- SnGeTe3 (P-3): ML-r²SCAN ωp 2.07 eV